Surrogate-model predictions

[surrogate r²SCAN+rVV10] Pnma Sr2Si(001) on Cmcm Ta3N5(001): ideal work of separation = 1.9 J m-2
[surrogate r²SCAN+rVV10] Fm-3m Pt(100) on Fm-3m PbS(111) (remark: this method failed a lab check: work of separation): ideal work of separation = 1.1 J m-2